Surrogate-model predictions

When P-4m2 HgCdTe2(001) [zincblende (100)] on I-4 BPO4(100) is calculated with ML-r²SCAN+rVV10, the separation work is 0.21 J m⁻².